Estimated by a model fitted to DFT

Crystal & Theory & Remark & Work of separation [J/m²] \\
\hline
P4/mmm MnPd(101) on P63/mcm Zr5Si3(10-10) & surrogate r²SCAN+rVV10 & - & 3.47 \\
Y2BiO2 (101) deposited on Ni3Sn4 (20-1) & surrogate r²SCAN+rVV10 & - & 1.62 \\
Ti4O5 (101) deposited on W5Si3 (110) & surrogate r²SCAN+rVV10 & - & 3.83 \\
LaRu2 (111) deposited on Ti (0001) & surrogate r²SCAN+rVV10 & - & 3.4 \\
Ce (001)–Si3N4 (0001) (α-silicon nitride type) interface & surrogate r²SCAN+rVV10 & this method failed its lab check & 2.99 \\
NdB6 (111) deposited on VH2 (111) & surrogate r²SCAN+rVV10 & - & 2.24 \\
Fm-3m LaS(100) on R-3m CuRhO2(01-12) & surrogate r²SCAN+rVV10 & this method failed a lab check: work of separation & 2.62 \\
Hf (10-10) deposited on TlAlF4 (001) & surrogate r²SCAN+rVV10 & this method failed a lab check: work of separation & 1.14 \\